Surrogate-model predictions

Task: estimate the ML-r²SCAN+rVV10 result for P6/mmm LaZn5(10-10) on P63/mmc WS2(0001) (remark: this method failed a lab check: work of separation).
Answer: separation work 1 J/m2

Q: What does ML-r²SCAN+rVV10 give for a film of Fm-3m Ag(110) on P4/nmm InBi(001)?
A: The separation work is 1.1 J/m2.

Task: estimate the ML-r²SCAN+rVV10 result for a film of Pm-3m LiTl(110) on F-43m TiNiSn(110) (remark: this method failed a lab check: work of separation).
Answer: separation work 2 J/m2

Task: estimate the ML-r²SCAN+rVV10 result for a film of P4/mbm Nb3B2(100) on Fm-3m Yb(111).
Answer: separation work 2.3 J/m2

Task: estimate the ML-r²SCAN+rVV10 result for a film of P63/mmc Re(0001) on I4/mcm W5Si3(100).
Answer: separation work 3.7 J/m2

Q: What does ML-r²SCAN+rVV10 give for C-ended WC(0001) covered by La(001) (remark: this method has passed no lab check, and failed one on pairs that react)?
A: The ideal work of separation (W_sep) is 5.3 J/m2.

Task: estimate the ML-r²SCAN+rVV10 result for Fm-3m NaCl(110) on R-3m LiRhO2(10-14).
Answer: separation work 0.9 J/m2

Q: What does ML-r²SCAN+rVV10 give for Pmn21 TaIrTe4(001) on R-3m RbSmSe2(0001) (remark: this method failed a lab check: work of separation)?
A: The separation work is 0.3 J/m2.

Q: What does ML-r²SCAN+rVV10 give for a film of Pm-3n Mo3Ge(110) on P6/mmm YSi2(10-10)?
A: The separation work is 4.8 J/m2.

Task: estimate the ML-r²SCAN+rVV10 result for a film of P-6m2 MoC(10-10) on Fdd2 Y3Ge5(010).
Answer: separation work 2.7 J/m2

Q: What does ML-r²SCAN+rVV10 give for a film of Fm-3m Ca(111) on P63/mmc BN(0001) (remark: this method failed a lab check: work of separation)?
A: The separation work is 0.2 J/m2.

Task: estimate the ML-r²SCAN+rVV10 result for a film of Fm-3m Ni(100) on P-6m2 ZrTe(11-20).
Answer: separation work 2.9 J/m2

Task: estimate the ML-r²SCAN+rVV10 result for a film of P4/mmm TaRu(101) on R-3m CuInO2(01-12) (remark: this method failed a lab check: work of separation).
Answer: separation work 2.6 J/m2

Q: What does ML-r²SCAN+rVV10 give for Cmcm HfSi2(010) on Pm-3m Ti3InN(100)?
A: The separation work is 3.8 J/m2.

Q: What does ML-r²SCAN+rVV10 give for a film of I-4 Cu2ZnGeTe4(001) on Pna21 BiInO3(110)?
A: The separation work is 1 J/m2.

Task: estimate the ML-r²SCAN+rVV10 result for a film of P-62m Pd2Si(0001) on P63/mmc Tm(0001).
Answer: separation work 4 J/m2

Task: estimate the ML-r²SCAN+rVV10 result for a film of I41/amd Sn(100) on Pm-3m CsBr(110) (remark: this method failed a lab check: work of separation).
Answer: separation work 0.3 J/m2

Q: What does ML-r²SCAN+rVV10 give for a film of P63/mmc Ti2GaN(0001) on P63mc Ru7B3(10-10)?
A: The separation work is 5.8 J/m2.

Task: estimate the ML-r²SCAN+rVV10 result for a film of Pm-3m TbMg(100) on Fd-3m ZrMo2(111).
Answer: separation work 3.4 J/m2

Q: What does ML-r²SCAN+rVV10 give for a film of Cmcm YGe3(010) on Pm-3m ZrRu(110)?
A: The separation work is 3.7 J/m2.

Q: What does ML-r²SCAN+rVV10 give for a film of P63/mcm Ti5Si3(10-10) on Ia-3 In2O3(110) (remark: this method failed a lab check: work of separation)?
A: The separation work is 4.2 J/m2.

Q: What does ML-r²SCAN+rVV10 give for a film of I4/mmm Pa(101) on R-3m Pt2Te3(0001)?
A: The separation work is 1.9 J/m2.

Q: What does ML-r²SCAN+rVV10 give for Pm-3m TmTl(111) on Pbcm CaNb2O4(010) (remark: this method failed a lab check: work of separation)?
A: The separation work is 1.7 J/m2.

Task: estimate the ML-r²SCAN+rVV10 result for Immm Ti3B4(001) on Pm-3m TiRu(110).
Answer: separation work 3.7 J/m2

Task: estimate the ML-r²SCAN+rVV10 result for a film of P63/mmc NiAs(10-10) on F-43m GaSb(100) (remark: this method failed a lab check: work of separation).
Answer: separation work 0.9 J/m2

Q: What does ML-r²SCAN+rVV10 give for a film of C2/m Ni3Sn4(100) on Fm-3m Rh2P(100)?
A: The separation work is 3.8 J/m2.

Q: What does ML-r²SCAN+rVV10 give for Cmcm TiSi2(001) on Pmmn Cu3Al(100)?
A: The separation work is 2.7 J/m2.

Task: estimate the ML-r²SCAN+rVV10 result for β-gallia-type Ga2O3(100) covered by RuAl(110) (remark: this method failed a lab check: a work of adhesion's change between two substrates).
Answer: ideal work of separation (W_sep) 1.1 J/m2

Task: estimate the ML-r²SCAN+rVV10 result for a film of Fm-3m LaH2(110) on F-43m GaP(110) (remark: this method failed a lab check: work of separation).
Answer: separation work 1.8 J/m2

Task: estimate the ML-r²SCAN+rVV10 result for Pm-3m ErMg(110) on F-43m ScPtSb(110) (remark: this method failed a lab check: work of separation).
Answer: separation work 2.5 J/m2

Q: What does ML-r²SCAN+rVV10 give for a film of Fm-3m Mg2Ge(110) on Fm-3m KF(100)?
A: The separation work is 0.5 J/m2.

Q: What does ML-r²SCAN+rVV10 give for P-3m1 Ti2O(0001) on Pm-3m RuAl(110)?
A: The separation work is 5.2 J/m2.